Estimated by a model fitted to DFT

| compound | functional | remark | work of separation [J/m2] |
|---|---|---|---|
| P4/nmm ZrSiS(001) on Pbcn Mo2C(101) | estimated r2SCAN+rVV10 | - | 2.02 |
| P-3m1 SiTe2(01-11) on Im-3m V(111) | estimated r2SCAN+rVV10 | - | 3.56 |
| P63/mcm Hf5Ge3(10-10) on I4/m Nb5Se4(100) | estimated r2SCAN+rVV10 | - | 1.57 |
| Fd-3m MgCu2(110) on Pnma NiSi(001) | estimated r2SCAN+rVV10 | - | 3.25 |
| rock salt-structured VN(110)/Mg(0001) interface | estimated r2SCAN+rVV10 | this method has passed no lab check, and failed one on pairs that react | 2.43 |
| Pm-3m ZrRu(110) on R-3m KTbS2(10-14) | estimated r2SCAN+rVV10 | this method failed a lab check: work of separation | 1.73 |
| Pt(111) on top of HgCdO₂(010) | estimated r2SCAN+rVV10 | this method failed a lab check: work of separation | 1.44 |
| TiTc(110) on top of CuAlTe₂(110) | estimated r2SCAN+rVV10 | this method failed a lab check: work of separation | 2.15 |